Machine-learning estimates, not calculations

estimated r2SCAN+rVV10 run on Sr (001)/Nb-terminated Nb₂AlC (0001) interface (remark: this method has passed no lab check, and failed one on pairs that react) finished: work of separation = 1.9 J m-2
estimated r2SCAN+rVV10 run on Immm Nb3B4(101) on P21/m MoTe2(001) finished: work of separation = 1.6 J m-2
estimated r2SCAN+rVV10 run on antifluorite Li₂O (111)/tetragonal SnO₂ (100) interface finished: work of separation = 0.6 J m-2
estimated r2SCAN+rVV10 run on TaN (112̄0) (P6̄m2)/hexagonal Hf₅Si₃ (0001) interface finished: work of separation = 3.9 J m-2
estimated r2SCAN+rVV10 run on tetragonal AuI (001)/rhombohedral Sb₂Te₂Se (0001) interface finished: work of separation = 0.2 J m-2
estimated r2SCAN+rVV10 run on orthorhombic Nb₂C (201)/orthorhombic K₂Se₃ (110) interface (remark: this method failed a lab check: work of separation) finished: work of separation = 2.8 J m-2
estimated r2SCAN+rVV10 run on cubic NiMnSb (110)/hexagonal LaGa₂ (101̄2) interface finished: work of separation = 2 J m-2
estimated r2SCAN+rVV10 run on tetragonal TiAl (001)/stannite Ag₂ZnSnS₄ (001) interface (remark: this method failed a lab check: work of separation) finished: work of separation = 3.5 J m-2